formula & symmetry & case & functional & remark & result \\
\hline
triclinic Ni$_3$Ta$_2$O$_{11}$Se & P-1 & (001) facet, from the bulk band edges & ML-HSE06 & - & ionization energy 7.95 eV \\
a-SiO$_2$ with a NiTl overlayer & - & - & ML-r²SCAN & a learned potential made the glass & rigid work of separation 0.06 J/m² \\
yttrium (0001) on a TiO2-terminated cubic perovskite-type strontium titanate (001) substrate & - & - & ML-r2SCAN+rVV10 with HSE06 band edges & - & Schottky barrier Φ$_n$ -0.06 eV \\
YGeTe3 & P21/c & - & ML-r²SCAN & - & predicted electronic band gap 1.08 eV \\
rhombohedral RhF$_3$ (rhodium(III) fluoride) & R-3c & $\mathrm{Co_{Rh}}$, at the chemical potential limit most favorable to the defect & ML-r2SCAN with HSE06 band edges & further charges may be stable & E$_{form}$ (E$_F$ at midgap) 0.25 eV \\
trigonal Zn$_7$Li$_2$K$_8$H$_{24}$ & P-3m1 & - & ML-r²SCAN & - & electron effective mass 0.70 m_0 \\
amorphous La79Ti14Ge7 oxide & - & - & ML-r2SCAN+rVV10 & a learned potential made the glass & energy of formation from the elements -3.56 eV per atom \\
orthorhombic YInN$_2$ & Pna2$_1$ & $\mathrm{O_{N}}$ & ML-r2SCAN with HSE06 band edges & further charges may be stable & (+/0) defect level above the top of the valence band 2.28 eV \\